Learned estimates of DFT results for materials that may not exist

The (100) surface plane of SnZnCl₄ in I4₁cd was studied in ML-r2SCAN, where its E_vac − E_VBM equals 7.1 eV.
Within ML-r2SCAN, the (0001) surface plane of Al₃Cr₃FeS₁₀ in R3 is found to have an E_vac − E_VBM of 5.5 eV.
The (11-20) surface plane of Na₆Y₃Pu₄Pa₂InN₁₆ in P6₃/m was studied in ML-r2SCAN, where its E_vac − E_VBM equals 2.7 eV.
Within ML-r2SCAN+rVV10, the (1-21) surface plane of LaTlIn₆Ga₂Te₁₀ in P-1 is found to have an E_vac − E_VBM of 4.8 eV.
Within ML-r2SCAN+U+rVV10, the (0001) surface plane of YNpMn₂Tl₂Cl₁₂ in P312 is found to have an E_vac − E_VBM of 5.8 eV.
The (111) surface plane of Cd₂Ru₃O₈ in C2/m was studied in ML-r2SCAN, where its E_vac − E_VBM equals 5.1 eV.
Within ML-r2SCAN, the (011) surface plane of YCuI₂ in P2₁/c is found to have an E_vac − E_VBM of 4.4 eV.
The (110) surface of La2LuBO6 in P21/c was studied in ML-r2SCAN, where its E_vac − E_VBM equals 5.1 eV.
Within ML-r2SCAN+rVV10, the (110) surface plane of Na₂BeSe₂ in P-4m2 is found to have an E_vac − E_VBM of 4.5 eV.
The (001) surface plane of LaAsP in Pm was studied in ML-r2SCAN, where its E_vac − E_VBM equals 4.5 eV.
Within ML-r2SCAN+rVV10, the (0001) surface of PbPa2O6 in P-31m is found to have an E_vac − E_VBM of 5.7 eV.
The (001) surface plane of Ba₂Cu₂US₅ in P-1 was studied in ML-r2SCAN, where its E_vac − E_VBM equals 4.0 eV.
The (011) surface of Cu2Si2O5 in P1 was studied in ML-r2SCAN+U, where its E_vac − E_VBM equals 5.9 eV.
The (101) surface of CuHg2GaS4 in I-42m was studied in ML-r2SCAN, where its E_vac − E_VBM equals 5.5 eV.
Within ML-r2SCAN, the (110) surface plane of Ba₂H₂S in Ibam is found to have an E_vac − E_VBM of 4.4 eV.
Within ML-r2SCAN+D4, the (001) surface plane of MgSBr in Pmmn is found to have an E_vac − E_VBM of 6.5 eV.
Within ML-r2SCAN, the (100) surface of CdZnCl4 in I41cd is found to have an E_vac − E_VBM of 7.7 eV.
Within ML-r2SCAN, the (01-1) surface of Sr2Ga10Au6Se3S17 in P-1 is found to have an E_vac − E_VBM of 5.7 eV.
Within ML-r2SCAN, the (11-1) surface of NaHgAlP2 in P2/m is found to have an E_vac − E_VBM of 4.6 eV.
Within ML-r2SCAN, the (10-14) surface of Li14ThPa2Ge4Se18 in R-3 is found to have an E_vac − E_VBM of 4.3 eV.
Within ML-r2SCAN+U+rVV10, the (11-1) surface of Mn2O3 in C2/c is found to have an E_vac − E_VBM of 5.8 eV.
Within ML-r2SCAN+rVV10, the (0001) surface plane of SrW₂Se₄Cl₂ in P-3m1 is found to have an E_vac − E_VBM of 5.4 eV.
Within ML-r2SCAN, the (10-1) surface plane of La₂ZrO₅ in P2₁/c is found to have an E_vac − E_VBM of 5.7 eV.
Within ML-r2SCAN+rVV10, the (10-11) surface plane of NaCaYF₆ in P3 is found to have an E_vac − E_VBM of 8.6 eV.
Within ML-r2SCAN, the (100) surface plane of Li₂MgCl₄ in Imma is found to have an E_vac − E_VBM of 7.8 eV.
Within ML-r2SCAN+U+rVV10, the (0001) surface plane of TlTiVO₆ in P312 is found to have an E_vac − E_VBM of 7.8 eV.
The (0001) surface of Sn2Sb2Te5 in P-3m1 was studied in ML-r2SCAN, where its E_vac − E_VBM equals 4.9 eV.
The (20-1) surface plane of HgYGaSe₂S₂ in C2 was studied in ML-r2SCAN, where its E_vac − E_VBM equals 6.1 eV.
Within ML-r2SCAN, the (001) surface of Na2Sn3O7 in P21/m is found to have an E_vac − E_VBM of 5.9 eV.
Within ML-r2SCAN+rVV10, the (11-26) surface plane of Pa₃TlH₄C₅O₉ in R-3 is found to have an E_vac − E_VBM of 6.0 eV.
Within ML-r2SCAN, the (11-1) surface of NiBi6As3PO20 in P1 is found to have an E_vac − E_VBM of 5.7 eV.
Within ML-r2SCAN, the (201) surface plane of ZnP₂O₄ in P4₂/mbc is found to have an E_vac − E_VBM of 6.4 eV.